# Properties predicted by machine learning (not calculations)

Sc4NbNi5 (P4/mmm, No. 123) was studied in ML-r2SCAN, where its C12 equals 99 GPa.
BaGa2Po4 (I422) was studied in ML-r2SCAN, where its C12 equals 17 GPa.
La9YSn2 (P4/mmm, No. 123) was studied in ML-r2SCAN, where its C12 equals 25 GPa.
Within ML-r2SCAN, Mg8Ga (I4/mmm) is found to have a C12 of 22 GPa.
Within ML-r2SCAN, Ca7YMg28Zn40In4 (F-43m, No. 216) is found to have a C12 of 34 GPa.
Within ML-r2SCAN, Hf2CoSi2SnN2 (I4/mmm, No. 139) is found to have a C12 of 129 GPa.
MgPd4GaAl2 (R-3m, No. 166) was studied in ML-r2SCAN, where its C12 equals 113 GPa.
Within ML-r2SCAN, YRhBi2 (P6_3/mmc, No. 194) is found to have a C12 of 69 GPa.
Ti2Ni3Ir2 (C2/m) was studied in ML-r2SCAN, where its C12 equals 195 GPa.
Within ML-r2SCAN, SnNbF7 (Pcca) is found to have a C12 of 20 GPa.
Pd5Rh6 (Immm, No. 71) was studied in ML-r2SCAN, where its C12 equals 167 GPa.
Within ML-r2SCAN, Sr2IrTaO6 (Fm-3m) is found to have a C12 of 104 GPa.
Sr2AgGa (Fm-3m, No. 225) was studied in ML-r2SCAN, where its C12 equals 24 GPa.
Within ML-r2SCAN, Ti2TaSn (Cmcm, No. 63) is found to have a C12 of 94 GPa.
Yb2Lu2Fe3Cu3O14 (P-1, No. 2) was studied in ML-r2SCAN, where its C12 equals 133 GPa.
Ba2Na3In6Au5 (P-3m1, No. 164) was studied in ML-r2SCAN, where its C12 equals 38 GPa.
Within ML-r2SCAN, Mn2GdAu9 (P4/mmm, No. 123) is found to have a C12 of 116 GPa.
BaCa5S6 (C2/m, No. 12) was studied in ML-r2SCAN+rVV10, where its C12 equals 32 GPa.
In10Sb5As3P2 (P-1) was studied in ML-r2SCAN+rVV10 and r2SCAN, where its C12 equals 34 GPa.
Within ML-r2SCAN, Ca2La (Cmcm, No. 63) is found to have a C12 of 12 GPa.
Within ML-r2SCAN, Ca3Ni2As3 (P6222) is found to have a C12 of 45 GPa.
Within ML-r2SCAN+rVV10, Ni2Sb2S5 (Cm) is found to have a C12 of 25 GPa.
Zn2Mg3Ru (P4/mmm, No. 123) was studied in ML-r2SCAN, where its C12 equals 55 GPa.
Within ML-r2SCAN, Cu2GeTe2S (Imm2, No. 44) is found to have a C12 of 34 GPa.